Please note that all values here are machine-learned estimates of the indicated method's results, not actual calculations or measurements. Some random noise has been added.

In the ML-predicted r²SCAN description of an overlayer of iridium(001) on fluorite-structured calcium fluoride (111) with 7.9 atoms/nm² of F at the buried interface (remark: not checked against measurements), the relaxed film-substrate work of separation is about 0.2 J/m^2.
The ML-predicted r2SCAN+rVV10 value of the work of separation after relaxation for the interface between nickel monoaluminide (110) and tungsten carbide-structured molybdenum monocarbide (10-10) containing 8.2 H atoms per square nanometre (remark: this method has passed no lab check, and failed one on pairs that react) is 1.2 J/m^2.
ML-predicted r2SCAN+rVV10 | gold(111) bonded to rutile-structured ruthenium dioxide (100) with 9.3e14 atoms/cm² of H in between (remark: this method has passed no lab check, and failed one on pairs that react) | relaxed adhesion energy (work per area to split the interface, minimized over which surface keeps the impurity) | about 0.2 J/m^2
The entry for tantalum nitride (10-10) (tungsten carbide type) covered first with Si at 1/4 monolayer coverage and then with cobalt aluminide (110) (remark: this method has passed no lab check, and failed one on pairs that react) records the ML-predicted r2SCAN+rVV10 separation energy per unit area (after relaxation, impurity kept on the side that minimizes the energy) as 1.3 J/m^2.
Modelling lanthanum(111) bonded to rock salt-structured titanium nitride (001) with 7.3e14 N atoms per square centimetre in between (remark: this method has passed no lab check, and failed one on pairs that react) with ML-predicted r2SCAN+rVV10, one finds that the relaxed separation work is 0.7 J/m^2.
The ML-predicted r²SCAN result for the separation energy per unit area (after relaxation, impurity kept on the side that minimizes the energy) of zircon-structured hafnium silicate (100) coated with copper(111), with B at a coverage of 3/4 ML at the boundary (remark: not checked against measurements) is 0.5 J/m^2.
For silver(111) deposited over Cl impurities at 1.2e15 cm⁻² on ζ-Fe2N-structured ditungsten carbide (111) (remark: not checked against measurements), we find the ML-predicted r²SCAN film-substrate work of separation (including relaxation, with the impurity remaining on the surface where it is more stable) to be 1.05 J/m^2.
ML-predicted r2SCAN+rVV10 puts the interfacial work of separation for thallium(0001) bonded to TaN-ended tantalum nitride (11-21) (ε-TaN type) with 1.20 ML of F in between (remark: this method has passed no lab check, and failed one on pairs that react) at 0.68 J/m^2.
ML-predicted r2SCAN+rVV10 | indium(101) on TaN-ended ε-Fe2N-structured ditantalum nitride (11-21) with C at 0.82 monolayer coverage between them (remark: this method has passed no lab check, and failed one on pairs that react) | impurity-modified work of separation | about 1.2 J/m^2
The table lists the ML-predicted r²SCAN relaxed separation energy per unit area for B-ended CuAl2-structured ditantalum boride (001) covered first with an amount of H equivalent to 0.41 ML and then with titanium nitride (001) (remark: not checked against measurements) as about 1.2 J/m^2.
With ML-predicted r2SCAN+rVV10, the relaxed work of adhesion for an overlayer of rhodium(111) on Pt-ended delafossite-structured PtCoO₂(0001) with P at an areal density of 8.3 nm^-2 at the buried interface (remark: this method has passed no lab check, and failed one on pairs that react) is about 4.1 J/m^2.
Here the relaxed work of separation (impurity left on the energetically preferred surface) for orthorhombic perovskite-structured lanthanum indate (001) covered first with S at a dose of 1.0e15 cm^-2 and then with platinum(111) (remark: this method failed a lab check: a work of adhesion's change between two substrates) is given by ML-predicted r2SCAN+rVV10 as 0.77 J/m^2.
The predicted relaxed separation work for the gold(111)-on-BaO-ended cubic perovskite-structured barium zirconate (001) interface carrying an amount of C equivalent to 0.71 ML (remark: not checked against measurements), using ML-predicted r²SCAN, is 0.6 J/m^2.
Density functional theory with ML-predicted r2SCAN+rVV10 puts the relaxed separation work (lower of the values for leaving the impurity on the film or on the substrate) for molybdenum(110) on matlockite-structured lanthanum oxychloride (001) with O at 0.92 monolayer coverage between them (remark: this method failed a lab check: a work of adhesion's change between two substrates) at 0.56 J/m^2.
This section concerns the magnesium(0001)/rock salt-structured niobium carbide (001) stack with 3.6 atoms/nm² of H between the layers (remark: this method has passed no lab check, and failed one on pairs that react), whose film-substrate work of separation (including relaxation, with the impurity remaining on the surface where it is more stable) in ML-predicted r2SCAN+rVV10 is 1.9 J/m^2.
Entry for an overlayer of CuAu(101) on CrB-structured tantalum monoboride (111) with C at a dose of 1.2e15 cm^-2 at the buried interface (remark: this method has passed no lab check, and failed one on pairs that react): ML-predicted r2SCAN+rVV10 relaxed interfacial work of separation = 1.2 J/m^2.
The predicted impurity-modified work of separation for silicon carbide (110) (zinc blende type) covered first with Mn at a dose of 5.0e14 cm^-2 and then with cadmium(0001) (remark: this method failed its lab check), using ML-predicted r2SCAN+rVV10, is 2.2 J/m^2.
